Properties predicted by machine learning for materials that may not exist.

crystal & symmetry & theory & remark & result \\
\hline
junction between SrTi0.75Sn0.25O3 and potassium tantalate, pseudomorphic on BaSn0.5Ge0.5O3(001) & - & an ML model of a dielectric-dependent hybrid + SOC & this method failed a lab check & ΔEv (SrSn0.25Ti0.75O3 relative to KTaO3) 0.15 eV \\
lanthanum monosulfide/silicon (110) stack, with Zn segregation & - & ML-r2SCAN with HSE06 band edges & this method failed a lab check & Schottky barrier height for electrons 0.63 eV \\
Fe3In7 & No. 156 & ML-r²SCAN & - & average linear thermal expansion coefficient at 300 K 18.6 ×10⁻⁶ K⁻¹ \\
titanium disulfide–monolayer bismuth selenide interface & - & ML-r2SCAN+rVV10 & - & work of separation without relaxation 0.25 J/m^2 \\
Ba2Sr2Sb3(01-12) surface & No. 160 & ML-r²SCAN & - & r2SCAN-calculated nitrogen adsorption energy ΔE_N 0.91 eV \\
ScPtSb(131) surface & No. 63 & ML-r²SCAN & - & electron work function 4.07 eV \\
K4Ba3Ti3O13 & No. 187 & ML-r2SCAN+U & without LO-TO splitting & highest Γ-point phonon frequency 988 cm-1 \\
Si4H2F2N2O3 & No. 19 & ML-r2SCAN+rVV10 & - & hole eff. mass 6.7 m₀ \\